Surrogate-model predictions

Crystal & Symmetry & System & Method & Result \\
\hline
Si & - & Pd_i carrying total charge +2, diamond-cubic & ML-estimated r2SCAN & migration barrier 0.66 eV \\
AlAs & - & interstitial Zn carrying total charge +2, zinc-blende & ML-r2SCAN & migration energy 0.51 eV \\
YOF & R-3m & beryllium migration by the vacancy mechanism, rhombohedral, on Y's site, paired with a vacancy of Y, charge -4 & estimated r2SCAN & kinetic barrier to long-range diffusion 2.32 eV \\
monoclinic HfO$_{2}$ & - & interstitial vanadium diffusion, singly positive & surrogate HSE06 & migration barrier 2.75 eV \\